Estimates for ideal, clean interfaces

## Im-3m Mo(110) grown on I4_1/amd ScPO4(110)
surrogate r2SCAN+rVV10 results
remark: this method failed a lab check: work of separation
work of separation: 1.4 J/m²

## I4/mcm Ba3SiO5(001) grown on R-3m RbHoO2(10-14)
surrogate r2SCAN+rVV10 results
work of separation: 1 J/m²

## Pm-3m FeRh(110) on I-42d AgAlS2(110)
surrogate r2SCAN+rVV10 results
remark: this method failed a lab check: work of separation
work of separation: 1.6 J/m²

## C2/c ZnSiO3(100) grown on Fd-3m C(111)
surrogate r2SCAN+rVV10 results
work of separation: 1.5 J/m²

## Fm-3m Ag(110) grown on P2_1/m TiS3(001)
surrogate r2SCAN+rVV10 results
remark: this method failed a lab check: work of separation
work of separation: 0.9 J/m²

## Cmcm HfTe5(010) grown on F-43m AlP(111)B
surrogate r2SCAN+rVV10 results
remark: this method failed a lab check: work of separation
work of separation: 0.2 J/m²

## Pm-3n V3Sn(100) on R32 Ni3S2(10-11)
surrogate r2SCAN+rVV10 results
work of separation: 3 J/m²

## Pm-3m FeCo(110) grown on R-3 CaSnO3(10-14)
surrogate r2SCAN+rVV10 results
remark: this method failed a lab check: work of separation
work of separation: 1.9 J/m²

## P4_2/mnm MgF2(110) grown on R-3m Sr2NI(0001)
surrogate r2SCAN+rVV10 results
work of separation: 0.3 J/m²

## Im-3m Li(110) on Pmn21 WTe2(001)
surrogate r2SCAN+rVV10 results
work of separation: 1.2 J/m²

## Pm-3n Cr3Si(111) on Pmn21 Cu2MgSiSe4(110)
surrogate r2SCAN+rVV10 results
remark: this method failed a lab check: work of separation
work of separation: 2 J/m²

## Cmcm ZrSi2(010) grown on Fm-3m HfC(100)
surrogate r2SCAN+rVV10 results
work of separation: 2.5 J/m²

## P6_3/mmc AlTi4N3(0001) grown on P4/mbm Nb3B2(100)
surrogate r2SCAN+rVV10 results
work of separation: 4.9 J/m²

## P6_3/mmc Pt2Si3(0001) grown on P4/nmm NdOCl(001)
surrogate r2SCAN+rVV10 results
remark: this method failed a lab check: work of separation
work of separation: 0.5 J/m²

## P6_222 NbGe2(0001) grown on Pm-3m PdCu3(100)
surrogate r2SCAN+rVV10 results
work of separation: 3.3 J/m²

## Pbcn AlTaO4(010) on Cmcm CsCuO(110)
surrogate r2SCAN+rVV10 results
work of separation: 0.5 J/m²

## Ama2 Sr2GeSe4(100) grown on F-43m ScNiSb(110)
surrogate r2SCAN+rVV10 results
work of separation: 1.4 J/m²

## Pnma Cr3C(011) grown on P6_3/mmc Ti2AlN(0001)
surrogate r2SCAN+rVV10 results
work of separation: 5.5 J/m²

## F-43m ZnS(100) grown on P2_1/m Bi2In4S9(001)
surrogate r2SCAN+rVV10 results
work of separation: 0.6 J/m²

## Fm-3m SrO(100) grown on I-42d SiO2(100)
surrogate r2SCAN+rVV10 results
work of separation: 0.7 J/m²

## P-62m CaAgP(10-10) on P-62m CaAgAs(10-10)
surrogate r2SCAN+rVV10 results
work of separation: 2.5 J/m²

## Fm-3m ThSe(100) grown on Pm-3m HfRu(100)
surrogate r2SCAN+rVV10 results
work of separation: 3.1 J/m²

## P4_2/mnm CrO2(100) grown on P4_2/mnm MgH2(100)
surrogate r2SCAN+rVV10 results
remark: this method failed a lab check: work of separation
work of separation: 2.4 J/m²

## Fm-3m Ir(110) on Pm-3m BaMoO3(111)
surrogate r2SCAN+rVV10 results
work of separation: 4 J/m²

## P-3m1 CaMg2N2(0001) grown on P4_2/nmc HfO2(101)
surrogate r2SCAN+rVV10 results
work of separation: 1.8 J/m²

## Fm-3m K2PtCl6(111) on Pnma SrZnO2(001)
surrogate r2SCAN+rVV10 results
work of separation: 0.8 J/m²

## Fm-3m Ir(111) grown on R3m ZrCl2(0001)
surrogate r2SCAN+rVV10 results
remark: this method failed a lab check: work of separation
work of separation: 0.4 J/m²

## Pa-3 PdSb2(110) grown on Pm-3m NdCd(110)
surrogate r2SCAN+rVV10 results
work of separation: 2.3 J/m²

## P6_3/mmc Ti(0001) grown on F-43m ZnTe(100)
surrogate r2SCAN+rVV10 results
remark: this method failed a lab check: work of separation
work of separation: 2.2 J/m²

## P3_121 Se(10-10) grown on C2/m MgV2O6(001)
surrogate r2SCAN+rVV10 results
work of separation: 0.3 J/m²

## Cmmm Ta5B6(010) grown on F-43m GaN(100)
surrogate r2SCAN+rVV10 results
remark: this method failed a lab check: work of separation
work of separation: 5.4 J/m²

## Fm-3m Th(111) grown on P4_2/mnm CoGa3(001)
surrogate r2SCAN+rVV10 results
work of separation: 3.1 J/m²